Surrogate-model predictions

Calculations on the Li–Si complex (Li_i–Si_B) in h-BN with ML-DFT-HSE06 yield a binding energy (Si_B^{0} + Li_i^{+} -> (Si_B-Li_i)^{+}, positive if bound) of 0.49 eV.

Calculations on Li on Be's site next to Mg on Be's site in wurtzite BeO (P63mc) with ML-predicted DFT-HSE06 yield a binding energy (Li_Be^{-} + Mg_Be^{0} -> (Li_Be-Mg_Be)^{-}, positive if bound) of -0.08 eV.

With ML-DFT-HSE06, we obtain for the Cl–In complex (Cl_i–In_Si) in diamond cubic Si a binding energy (Fermi level in the middle of the gap, positive if bound) of 0.73 eV.

Calculations on the C–Li complex (C_i–Li_Al) in sapphire (Al2O3) with ML-DFT-HSE06 yield a binding energy (Li_Al^{2-} + C_i^{0} -> (Li_Al-C_i)^{2-}, positive if bound) of 0.61 eV.

Calculations on the O–Ga complex (O_i–Ga_La) in hexagonal La2O3 (P-3m1) with ML-DFT-HSE06 yield a binding energy (Ga_La^{2-} + O_i^{2-} -> (Ga_La-O_i)^{4-}, positive if bound) of 0.16 eV.

Calculations on Ca on Ge's site next to a vacancy of Ge in rutile GeO2 (P42/mnm) with ML-DFT-HSE06 yield a binding energy (Fermi level in the middle of the gap, positive if bound) of 1.17 eV.

With ML-DFT-HSE06, we obtain for As on O's site next to Si on Zr's site in monoclinic ZrO2 (P21/c) a binding energy (Fermi level at the conduction band minimum, positive if bound) of 0.73 eV.

Calculations on the Se–O complex (Se_C–O_C) in 4H-SiC with estimated DFT-HSE06 yield a binding energy (neutral defects, positive if bound) of 1.06 eV.